(0001)-oriented PtCu₂ surface (P3̄m1) by ML-BEEF-vdW, on RPBE's structures → BEEF-vdW-computed energy of adsorption for CO -1.01 eV
Sr2SiB2 (Cmce) by ML-DFT (r2SCAN) → formation energy from the elements -0.28 eV atom⁻¹